README: all listed values are machine-learned estimates of what the stated method would give and should not be cited as calculations or measurements. Some random noise has been added.

Result for TiSi2(001) (C54 structure) covered first with an amount of H equivalent to 1/4 ML and then with CoAl(110) (remark: this method has passed no lab check, and failed one on pairs that react), ML-r2SCAN+rVV10 level, impurity-modified work of separation: about 2.91 J/m².
Within ML-r2SCAN+rVV10, the film-substrate work of separation (including relaxation, with the impurity remaining on the surface where it is more stable) for the Ag(001)/β-gallia-type Ga2O3(100) junction incorporating an amount of Mn equivalent to 1/3 ML (remark: this method failed a lab check: a work of adhesion's change between two substrates) comes to 1.23 J/m².
As for an overlayer of TiN(001) on AlF3(01-12) (rhombohedral trifluoride structure) with 1.2e15 atoms/cm² of C at the buried interface (remark: this method failed a lab check: a work of adhesion's change between two substrates), the work of separation (relaxed separated slabs minus the joined interface, per unit area, with the impurity on its preferred side) with ML-r2SCAN+rVV10 comes out at 0.3 J/m².
For reference, the ML-r2SCAN relaxed separation energy per unit area for the Al(111)-on-TaB(101) (CrB structure) interface carrying a sheet density of 4.2e14 N atoms per cm² (remark: not checked against measurements) is 2.7 J/m2.
Modelling Ag(001)/scheelite-type HfGeO4(001) with 4.3 atoms of Mg per square nanometre between film and substrate (remark: not checked against measurements) with ML-r2SCAN, one finds that the impurity-modified work of separation is 1.16 J/m2.
Question: For Sn(100) on Fe2P-type Pd2Si(10-11) with 9.4 O atoms per square nanometre trapped beneath the film (remark: not checked against measurements), what is the interfacial work of separation (both surfaces relaxed, impurity retained by the one that binds it more strongly) in ML-r2SCAN? Answer: 1.4 J/m2.
The ML-r2SCAN+rVV10 relaxed separation work (lower of the values for leaving the impurity on the film or on the substrate) for the Os(0001)/β-gallia-type Ga2O3(100) stack with 5.7e14 Cl atoms per square centimetre between the layers (remark: this method failed a lab check: a work of adhesion's change between two substrates) is 0.3 J/m2.
We report the ML-r2SCAN relaxed interfacial work of separation for a layer of Pd(111) on a substrate of Ti-ended TiB2(0001) (aluminium diboride structure) with 12.6 atoms of C per square nanometre sandwiched between them (remark: not checked against measurements) as 2.5 J/m².
